ML-r²SCAN gives the a-SiO2/a-HfO2 interface with Cs–Ag oxide interlayer (cation ratio 75:25) (remark: a learned potential made the glass; this method failed a lab check; the HfO2 is largely crystalline) a change in threshold voltage of -2.02 V. ML-r²SCAN+rVV10 gives Y5As4F (I4) an estimated band gap of 0.0 eV. ML-r²SCAN+U predicts that La4MnRuO8 (Cmmm, no. 65) has an effective mass of a hole (m*h) of 4 m_0. ML-r²SCAN+rVV10 gives Cd(0001) on KBr(001) (remark: this method failed a lab check) an ideal work of separation of 0.3 J m⁻².